Rough figures, taken from calculations and perturbed at random

{"compound": "monoclinic HfO2", "system": "In on the Hf site next to Sn in place of one Hf atom", "method": "approximate HSE06", "energy of the 0/-1 transition above the valence band top [eV]": 0.46}
{"compound": "c-Si", "system": "bismuth replacing a silicon atom next to a tellurium atom occupying a silicon site", "method": "approximate HSE06", "transition level above valence band (+3/+1) [eV]": 0.38}